Surrogate-model predictions

ML-r²SCAN+rVV10 gives CoPt(001)/Cu2CdSiTe4(103) (remark: this method failed a lab check: work of separation) an ideal work of separation (W_sep) of 2.68 J/m^2.
ML-r²SCAN+rVV10 predicts that AlSb(111)B/BaMg2Bi2(0001) has an ideal work of separation (W_sep) of 1.02 J/m^2.
ML-r²SCAN+rVV10 gives V3Sb(100)/WB(001) an ideal work of separation (W_sep) of 4.13 J/m^2.
ML-r²SCAN+rVV10 gives Pd(111)/InSe(0001) [P63/mmc] (remark: this method failed a lab check: work of separation) an ideal work of separation (W_sep) of 1.05 J/m^2.
ML-r²SCAN+rVV10 gives Zr5Si3(10-10)/SrNbO3(010) an ideal work of separation (W_sep) of 3 J/m^2.
ML-r²SCAN+rVV10 predicts that Ta2Si(101)/Re(0001) has an ideal work of separation (W_sep) of 4.96 J/m^2.
ML-r²SCAN+rVV10 predicts that CaTe(100)/CsHgF3(100) has an ideal work of separation (W_sep) of 1.61 J/m^2.
ML-r²SCAN+rVV10 predicts that TaAs2(20-1)/CaMg2Bi2(10-11) (remark: this method failed a lab check: work of separation) has an ideal work of separation (W_sep) of 0.8 J/m^2.
ML-r²SCAN+rVV10 predicts that W2C(101)/DyH2(111) has an ideal work of separation (W_sep) of 3.04 J/m^2.
ML-r²SCAN+rVV10 predicts that SnF3(111)/CaO2H2(0001) has an ideal work of separation (W_sep) of 0.38 J/m^2.
ML-r²SCAN+rVV10 predicts that P6/mmm YB2(10-11) on P42/nmc ZrO2(001) (remark: this method failed a lab check: work of separation) has an ideal work of separation (W_sep) of 1.66 J/m^2.
ML-r²SCAN+rVV10 predicts that P63/mmc Tc(10-11) on Fm-3m Co2MnSi(110) has an ideal work of separation (W_sep) of 4.94 J/m^2.
ML-r²SCAN+rVV10 gives NiB(111)/Sr3Ti2O7(001) (remark: this method failed a lab check: work of separation) an ideal work of separation (W_sep) of 0.82 J/m^2.
ML-r²SCAN+rVV10 gives P63cm GdInO3(10-10) on F-43m ZrCoBi(100) an ideal work of separation (W_sep) of 2.01 J/m^2.
ML-r²SCAN+rVV10 gives Cr(110) on Ti2N(110) (anti-rutile structure) (remark: this method has passed no lab check, and failed one on pairs that react) a separation work of 3.26 J/m^2.
ML-r²SCAN+rVV10 predicts that Sc(0001)/N-ended ε-TaN-type TaN(11−21) (remark: this method has passed no lab check, and failed one on pairs that react) has a separation work of 4.47 J/m^2.
ML-r²SCAN+rVV10 predicts that TaS2(0001)/BaMg2Sb2(0001) (remark: this method failed a lab check: work of separation) has an ideal work of separation (W_sep) of 0.81 J/m^2.
ML-r²SCAN+rVV10 predicts that Rh(111)/ScAs(100) has an ideal work of separation (W_sep) of 2.9 J/m^2.
ML-r²SCAN+rVV10 predicts that Mo(110)/TiSi(001) (remark: this method has passed no lab check, and failed one on pairs that react) has a separation work of 3.87 J/m^2.
ML-r²SCAN+rVV10 predicts that Pd4Se(100)/CaTiO3(001) (remark: this method failed a lab check: work of separation) has an ideal work of separation (W_sep) of 1.24 J/m^2.
ML-r²SCAN+rVV10 gives Pmmn Cu3Ge(001) on I4/mcm Ta2Si(112) an ideal work of separation (W_sep) of 3.96 J/m^2.
ML-r²SCAN+rVV10 gives BiTi8O7(010)/MoSi2(101) an ideal work of separation (W_sep) of 2.02 J/m^2.
ML-r²SCAN+rVV10 gives TlBr(110)/SiSe2(010) an ideal work of separation (W_sep) of 0.21 J/m^2.
ML-r²SCAN+rVV10 predicts that Fddd Sc2S3(001) on Ama2 Sr2SnS4(100) has an ideal work of separation (W_sep) of 0.77 J/m^2.